Output of a DFT surrogate for possibly hypothetical materials (not simulated directly):

monolayer ZrS2 on NbC(100) by ML-r2SCAN+rVV10 => unrelaxed separation energy per unit area 1.06 J m⁻²
Be3Co on amorphous HfO2 with 7 O/nm² between them by ML-r²SCAN (remark: a learned potential made the glass) => unrelaxed interfacial separation energy per unit area 3.69 J m⁻²
orthorhombic LaRh(010)/orthorhombic Ag2GeS3(100) by ML-r2SCAN+rVV10 with HSE06 band edges (remark: this method failed a lab check) => electron Schottky barrier 0.24 eV
Cr solute in Au at 400 K by ML-r²SCAN => ΔG_seg (bulk → GB) -0.10 eV
BeTe2O5 in C2 by ML-r²SCAN => ion-clamped dielectric constant 4.07
Nb(110) bonded to rock salt-structured LiF(110) by ML-r2SCAN+rVV10 with HSE06 band edges => electron Schottky barrier 4.94 eV
BiScO3 in P21/m, Bi on O's site, in the growth that favours it most by ML-r2SCAN+rVV10 with HSE06 band edges (remark: further charges may be stable) => midgap formation energy 3.15 eV
cubic Hf3Nb3Zn6Rh13 in Pm-3m by ML-r²SCAN => free-carrier plasma frequency 2.44 eV
orthorhombic MnPdCu14 in Amm2 by ML-r²SCAN => formation energy -0.01 eV atom⁻¹
cubic V3Sn(100)/wurtz-stannite Cu2ZnSiS4(010) by ML-r2SCAN+rVV10 with HSE06 band edges (remark: this method failed a lab check) => electron Schottky barrier 1.47 eV
triclinic Li5Ti2Nb3O13 in P-1 by ML-r²SCAN => r2SCAN electronic dielectric constant 5.64
Ba2Zn2B6O13 in P-1 by ML-r²SCAN => m_e* 0.58 m₀
Tl(10-10) contact to 1L-HfSe2 by ML-r2SCAN+rVV10 with HSE06 band edges (remark: this method failed a lab check) => electron Schottky barrier 0.18 eV
GaSb/Zn0.25Mg0.75Te heterojunction, (001) orientation, at the in-plane lattice constant of GaAs by ML-HSE06+SOC (remark: this method failed a lab check) => E_c(second layer) - E_c(first layer) 0.10 eV
Sr(111) bonded to spinel-structured MgGa2O4(001) by ML-r2SCAN+rVV10 (remark: this method failed a lab check) => W_sep 1.11 J m⁻²
hexagonal ordered Ba1.5Ca2.5Cu2Sn3Pt in P-62m, (10-10) slab by ML-r2SCAN+rVV10 => WF 2.81 eV
AlAs(001)/WB interface by ML-r²SCAN => areal energy density of the interface 2.07 J m⁻²
Ti3Hf on a-HfO2, interfacial oxygen 7 nm⁻² by ML-r²SCAN (remark: a learned potential made the glass) => unrelaxed interfacial separation energy per unit area 3.35 J m⁻²
Ag2CdGeTe3Se in Cm, Sb on Ge's site by ML-r2SCAN+rVV10 with HSE06 band edges (remark: further charges may be stable) => (0/-) acceptor level above the valence band 0.63 eV
tetragonal AgAlS2 in I-42d, Ni_Al center, Δμ at the growth limit of lowest defect ΔH_f by ML-r2SCAN with HSE06 band edges (remark: further charges may be stable) => midgap formation energy 0.54 eV
amorphous Ti58Bi35W7 oxide by ML-r²SCAN (remark: a learned potential made the glass) => dielectric constant κ (static) 30.5
amorphous titanium aluminum tantalum oxide (Ti0.83Al0.12Ta0.05O1.965) by ML-r2SCAN with HSE06's shift (remark: a learned potential made the glass; this method failed a lab check) => estimated Tauc-plot optical bandgap 4.05 eV
YLu3O6 in P21/m, interstitial Ag by an ML model of the study of a defect (r2SCAN, against HSE06's band edges) (remark: further charges may be stable) => defect formation energy (DFE) with E_F at the center of the band gap, under defect-favoring growth conditions 4.14 eV
orthorhombic Ba4Ga3Ge in Pmm2 by ML-r2SCAN, quasi-harmonic to first order => mean linear thermal expansion coefficient at 300 K from r2SCAN 17.2 ppm/°C